About these data: all values are estimated by a machine-learned model of the named method and are neither calculated nor measured. Some random noise has been added.

The association energy (neutral defects, positive = bound) obtained with surrogate HSE06 for the P–Ni complex (P_O–Ni_Zr) in monoclinic zirconium dioxide is 3.87 eV.
Note that the surrogate r2SCAN dopant segregation energy for one Zr atom in an interstitial position at the junction of La and Si(001) (remark: an idealized interface) is -1.8 eV.
Within the surrogate HSE06 approximation, the neutral-state binding energy for an adsorbed Mn atom and a single Hf adatom on neighbouring sites in MoSe2 monolayer takes the value 1.8 eV.
For Cu_i–Li_i in 3C-silicon carbide (F-43m), the binding energy (positive if they attract) (between neutral defects) at the surrogate HSE06 level of theory is about 0.9 eV.
Surrogate r2SCAN+rVV10 relaxed separation energy per unit area for the Ag(001)/HfC(001) junction incorporating a sheet density of 5.6e14 S atoms per cm² (remark: this method has passed no lab check, and failed one on pairs that react): 0.9 J/m².
Checked the surrogate r2SCAN+rVV10 work of separation after relaxation for Co(0001)/TiC(110) with O at a coverage of 0.40 ML between film and substrate (remark: this method has passed no lab check, and failed one on pairs that react) and got about 2.0 J/m².
Next is TiN(001) deposited over 7.8e14 N atoms per square centimetre on polar orthorhombic hafnia-type ZrO2(100) (remark: not checked against measurements), where surrogate r2SCAN puts the work of separation (relaxed separated slabs minus the joined interface, per unit area, with the impurity on its preferred side) at 1.00 J/m².
For the complex formed when an interstitial Cl atom joins the vacancy-dopant cluster AlV in α-germanium, surrogate HSE06 gives the attachment energy (one extra neutral interstitial joining a neutral cluster, positive if bound) as 2.6 eV.
